Estimates, from a fitted model

Columns: ML-estimated index of refraction; ML-estimated thermal conductivity [W m⁻¹ K⁻¹]
CaPS5H3 is 2.0, 1.42
K3Lu4Cl3O18 is 1.6, 1.34
Sr3Cr2(SiO4)3 is 1.8, 3.70
Ba2CeNbO6 is 2.1, 1.77
HgCl3 is 1.9, 0.66
As0.9P0.1O is 2.1, 1.93
Mg2ZrH2O5 is 1.8, 4.04
SiNiTeO6 is 1.9, 7.0